interface of In0.375Al0.375Ga0.25As0.625P0.375 with indium arsenide (substrate: InP(001)) by ML-HSE06 + spin-orbit coupling (remark: this method failed a lab check) => valence-band edge of In0.375Al0.375Ga0.25As0.625P0.375 above that of InAs -0.4 eV
interface of InxGa1−xP (x = 0.25) with In0.1875Al0.5Ga0.3125As (substrate: InP(001)) by ML-HSE06 + spin-orbit coupling (remark: this method failed a lab check) => valence-band edge of In0.25Ga0.75P above that of In0.1875Al0.5Ga0.3125As 0.0 eV
In0.125Ga0.875As/MgSe on In0.25Ga0.75As(001) by ML-HSE06 + spin-orbit coupling (remark: this method failed a lab check) => valence-band edge of In0.125Ga0.875As above that of MgSe 1.8 eV
In0.75Al0.25P/GaAs0.9375P0.0625 on In0.875Al0.125As(001) by ML-HSE06 + spin-orbit coupling (remark: this method failed a lab check) => valence-band edge of In0.75Al0.25P above that of GaAs0.9375P0.0625 -0.6 eV